At the ML-r2SCAN with hybrid band edges level, amorphous Y0.7Ga0.3O1.5 on GaN (remark: a learned potential made the glass; this method failed a lab check) shows a conduction band offset (Y0.7Ga0.3O1.5 relative to GaN) of 1.18 eV.